A fitted model's guesses for real and hypothetical materials

Formula  Symmetry  Case  Functional  Remark  E_f(q = -1, E_F = E_VBM) [eV]
Y4MgTaNbO12  P-1  niobium-site vacancy, in the growth that favours it most  ML-r2SCAN with HSE06 band edges  further charges may be stable  7.82
SrClF (strontium chloride fluoride)  P4/nmm  interstitial hydrogen atom, in the growth that favours it most  ML-r2SCAN with HSE06 band edges  further charges may be stable  7.59
MoB2O6  C2  substitutional nitrogen on the oxygen site, in the growth that favours it most  ML-r2SCAN with HSE06 band edges  further charges may be stable  6.15
La2TiO5  Pnma  substitutional nitrogen on the oxygen site, in the growth that favours it most  ML-r2SCAN with HSE06 band edges  further charges may be stable  3.72
ordered ZnSn0.5Si0.5P2  I-4  silicon-site vacancy, in the growth that favours it most  ML-r2SCAN with HSE06 band edges  further charges may be stable  3.52
Sr(OH)I (strontium hydroxide iodide)  Pnma  hydrogen self-interstitial, in the growth that favours it most  ML-r2SCAN with HSE06 band edges  further charges may be stable  5.77
ordered AgSi0.5Sn0.5S2  I-4  substitutional phosphorus on the silicon site, in the growth that favours it most  ML-r2SCAN with HSE06 band edges  further charges may be stable  2.54
ordered Ca3BiAs0.5P0.5  P2_1/c  substitutional oxygen on the arsenic site, in the growth that favours it most  ML-r2SCAN+rVV10 with HSE06 band edges  further charges may be stable  3.56
CuAl2AsTe2  P-3  copper-site vacancy, in the growth that favours it most  ML-r2SCAN+rVV10 with HSE06 band edges  further charges may be stable  0.57
andalusite (Al2SiO5)  -  substitutional titanium on the aluminum site, in the growth that favours it most  ML-r2SCAN with HSE06 band edges  further charges may be stable  6.80
La6MoO12  R-3  Mg on La's site, in the growth that favours it most  ML-r2SCAN with HSE06 band edges  further charges may be stable  3.44
Mg2In2Se5  P-3m1  interstitial Se, in the growth that favours it most  ML-r2SCAN+rVV10 with HSE06 band edges  further charges may be stable  3.16
LiAl3As2Se2  P-4m2  substitutional magnesium on the aluminum site, in the growth that favours it most  ML-r2SCAN with HSE06 band edges  further charges may be stable  1.91
Ga4MnS7  Pc  sulfur-site vacancy, in the growth that favours it most  ML-r2SCAN with HSE06 band edges  further charges may be stable  3.83
Na3Sb  Fm-3m  Sn on Sb's site, in the growth that favours it most  ML-r2SCAN+rVV10 with HSE06 band edges  further charges may be stable  1.17
zinc-blende beryllium telluride  -  substitutional iron on the beryllium site, in the growth that favours it most  ML-r2SCAN with HSE06 band edges  further charges may be stable  2.61